Machine-learning estimates, not calculations

Within ML-r2SCAN+rVV10, the rhombohedral Ni₃Se₂(101̄1)/B1 NdTe(100) interface is found to have a work of interfacial separation of 1.29 J/m^2.
the γ-Sr₂GeSe₄(010)/orthorhombic Sr₃GeO(100) interface was studied in ML-r2SCAN+rVV10, where its work of interfacial separation equals 1.47 J/m^2.
the hexagonal GaN(101̄0)/trigonal BaSb₂O₆(101̄1) interface was studied in ML-r2SCAN+rVV10, where its work of interfacial separation equals 1.96 J/m^2.
P6/mmm ScB2(11-20) on Fm-3m TiN(100) was studied in ML-r2SCAN+rVV10, where its work of interfacial separation equals 2.24 J/m^2.
Within ML-r2SCAN+rVV10, the anosovite-type Ta₃N₅(001)/orthorhombic BaBr₂(100) interface is found to have a work of interfacial separation of 0.5 J/m^2.
the hexagonal Be(0001)/rhombohedral RbYS₂(0001) interface was studied in ML-r2SCAN+rVV10 (remark: this method failed a lab check: work of separation), where its work of interfacial separation equals 0.38 J/m^2.
Within ML-r2SCAN+rVV10, the trigonal TiTe₂(0001)/trigonal Ta₂C(101̄0) interface is found to have a work of interfacial separation of 1.99 J/m^2.
Within ML-r2SCAN+rVV10, the half-Heusler NbFeSb(110)/orthorhombic SrSnO₃(001) interface is found to have a work of interfacial separation of 2.27 J/m^2.
Within ML-r2SCAN+rVV10, the cubic LaSn₃(111)/cubic SrTe(100) interface (remark: this method failed a lab check: work of separation) is found to have a work of interfacial separation of 0.52 J/m^2.
Within ML-r2SCAN+rVV10, the rhombohedral RbErO₂(0001)/hexagonal Al₅C₃N(0001) interface is found to have a work of interfacial separation of 0.32 J/m^2.
the cubic NiMnSb(100)/cubic ZnSe(110) interface was studied in ML-r2SCAN+rVV10 (remark: this method failed a lab check: work of separation), where its work of interfacial separation equals 1.32 J/m^2.
the hexagonal Ta₃AlC₂(0001)/body-centered cubic Ra(100) interface was studied in ML-r2SCAN+rVV10, where its work of interfacial separation equals 1.44 J/m^2.